Estimates, from a fitted model

Each compound, then its ML-estimated atomic volume Ω [Å³/atom]
ZnBi₂O₄ (I4) 15.5
Ho3Al5S12 20
BrC₆H₄N₃ (Cmce) 12.0
C₁₀H₂₈I₄P₄Si 13.1
CuH7Ti5SeIN2 11.0
AlRuO₄ 9.9
EuAlNi₅ 14.0
RbMn₀.₀₁Zn₀.₉₉O₂ 16.8
HfPPd 15.5
La₅P₃S₆O₇ 18.3
CsHfAgTe₃ 33
ErHS₂ 19.2
KAlTe₂ 32
FeBi₂Se₂Br₃O₇ 18.9
ScInS₃ (Pnma) 22
Zn₂NCl₀.₁₁Br₀.₈₉ 18.1
CaNb₂Ho₄O₁₂ 12.8
GdFe2SiC 13.7
Sm₂TiSO₄ 14.8
Cs₅LiSn₂CoO₈ 20
NiCeF₆ 14.1
GeH₆C₅NBr₃ 15.7
Tb₂Te₅O₁₃ 14.9
Sr₈CoH₇ClO₂ 19.6
Li₂GeMnO₄ 11.2
ZnSnH8O4F6 9.5
MoN2O2F4 14.9
C₈H₈CuCl₆N₄Si 14.9
Re₂BrN₂F₉ 17.3
La₃SiAgTe₇ 31
LiBiHCl5 23
KEuCd₂PtO₅ 14.3